Zr3Nb18Mo4C14 [Pma2]
functional: ML-DFT-r2SCAN
formation enthalpy: -0.62 eV/atom

CsMnSe3 [P-1]
functional: ML-r²SCAN+rVV10
formation enthalpy: -0.88 eV/atom

NbVO5 [Pnma]
functional: ML-r²SCAN+U+rVV10
formation enthalpy: -2.65 eV/atom

TlCd3ScSe5 [R3m]
functional: ML-r²SCAN+rVV10
formation enthalpy: -0.96 eV/atom